Surrogate-model predictions

Formula, Space group, System, Functional, Remark, Result
α-Al2O3, -, complex of Ca on the Al sublattice and interstitial Cl at nearest-neighbour separation, estimated HSE06, shallow levels aren't counted, transition level above valence band (0/-1) 3.66 eV
zinc-blende AlAs, F-43m, single Al vacancy next to Se at a site normally held by As, ML-HSE06, shallow levels aren't counted, 0/-1 thermodynamic level (from VBM) 0.73 eV
SiC, F-43m, "Cr migration by the interstitial mechanism, 3C, charge 0", ML-estimated HSE06, -, energy barrier for diffusion (excluding formation) 3.3 eV
Si, -, pair made of a substitutional W impurity and a vanadium interstitial defect, ML-predicted DFT-HSE06, -, association energy for W_Si (q = 0) + vanadium_i (q = +1) → (W_Si–vanadium_i) (q = +1) (isolated defects minus complex) 1.03 eV
InP, -, "Al_In + V_In complex [-3], zinc-blende", estimated r2SCAN, -, energy barrier for diffusion (excluding formation) 2.24 eV
wurtzite BeO, -, complex of C at an O site and a H interstitial, ML-estimated HSE06, shallow levels aren't counted, location of ε(+1/0) above the valence band edge 2.32 eV
2H-MoS2, P63/mmc, nearest-neighbor pair of zinc replacing a molybdenum atom and strontium replacing a molybdenum atom, ML-estimated HSE06, shallow levels aren't counted, transition level above valence band (0/-1) 0.39 eV
ferroelectric orthorhombic HfO2, -, nearest-neighbor pair of substitutional niobium on the hafnium sublattice and carbon substituting for oxygen, ML-estimated HSE06, shallow levels aren't counted, "-4/-5 level, VBM-referenced 5.94 eV"
alpha-quartz SiO2, P3221, single Be atom replacing Si next to the Ge-on-Si substitution, estimated HSE06, shallow levels aren't counted, transition level above valence band (-1/-2) 3.04 eV
bixbyite In2O3, -, Ge_In-Sr_In pair, surrogate HSE06, shallow levels aren't counted, transition level above valence band (+1/0) 0.5 eV
zincite (ZnO), -, complex of the P-on-O substitution and a single Ni atom replacing Zn at nearest-neighbour separation, surrogate HSE06, shallow levels aren't counted, +1/0 level relative to the VBM 1.2 eV
zinc-blende BAs, -, silicon substituting for arsenic beside substitutional calcium on the boron sublattice, ML-HSE06, -, binding energy (positive if they attract) (between neutral defects) 1.17 eV
Y2O3, -, "+2 state of Se atom at an interstitial site, bixbyite", ML-predicted r2SCAN, -, hopping barrier for long-range diffusion 1.58 eV
InGaZnO4, P2/m, "substitutional Ge on the In sublattice paired with Si on the In site, an ordered alloy", ML-HSE06, -, E_B (neutral) -0.15 eV
tetragonal SrTiO3, -, Ca on the Sr sublattice as a nearest neighbour of one N atom in place of a host O atom, ML-predicted HSE06, shallow levels aren't counted, energy of the +2/-1 transition above the valence band top 1.65 eV
zinc-blende GaAs, -, one P atom in place of a host Ga atom adjacent to the Ba_Ga substitutional defect, surrogate HSE06, shallow levels aren't counted, E(+1/-1) − E_VBM 1.11 eV
diamond-cubic Ge, Fd-3m, H_i-Li_i complex, ML-estimated HSE06, -, neutral-state association energy 1.44 eV
A-La2O3, -, Ag replacing a La atom paired with Cd at a La site, ML-predicted HSE06, -, charge-conserving binding energy for Ag_La(-2) + Cd_La(-3) → Ag_La–Cd_La(-5) -0.36 eV
"SiGe, ordered as zinc blende (the real alloy is random)", -, Ga_Si-Se_Si complex, estimated HSE06, shallow levels aren't counted, +1/0 charge-state transition energy above the VBM 0.74 eV
fluorite CeO2, -, 1NN complex of Ca on the Ce sublattice with one Te atom in place of a host O atom, ML-HSE06, -, neutral binding energy 2.69 eV
HfZrO4, Pc, "single Ta atom replacing Hf paired with Sr at a site normally held by Zr at nearest-neighbour distance, an ordered alloy", surrogate HSE06, -, binding energy associated with Sr_Zr(-2) + Ta_Hf(-3) → Sr_Zr–Ta_Hf(-5) -0.5 eV
h-BN, P63/mmc, C in place of one B atom next to Li replacing a B atom, ML-HSE06, shallow levels aren't counted, transition level above valence band (0/-1) 1.79 eV
β-Si3N4, P63/m, Ge_Si-Lu_Si complex, ML-HSE06, shallow levels aren't counted, -1/-3 ionization level above the VBM 5.01 eV
β-Ga2O3, -, Sb_Ga substitution beside P at an O site, ML-HSE06, shallow levels aren't counted, location of ε(+5/+3) above the valence band edge 1.28 eV